According to ML-r2SCAN shifted to the HSE06 gap, Cr4MnCdS8 (F-43m) has an absorption threshold for vertical transitions at α = 1 μm⁻¹ of 2.49 eV.
According to ML-r²SCAN, Sc11Co4Al9 (Cmmm) has an ε1 at 633 nm of 2.1.
According to ML-r2SCAN and HSE06, RuSr4O6 (R-3c) has a refractive index of 2.02.
At the ML-r²SCAN level, Zr9Pd2La3 (R-3) shows a ρ·λ of 22.0 ×10⁻¹⁶ Ω m².
At the ML-r²SCAN level, WZnSr2BaO10 (C2/c) shows a birefringence magnitude of 0.057.
According to ML-r²SCAN, a neutral O vacancy in PoOS (P213) (O-rich) has a change in net magnetic moment of 0.00 Bohr magnetons.
According to ML-r²SCAN, Rh3Ba2Ge5 (Ibam) has a Young modulus of 103 GPa.
At the ML-r²SCAN level, V6Cd4GaGe2N2 (P2/m) shows an energy advantage of parallel spin alignment over the best alternative arrangement of -35 meV per magnetic atom.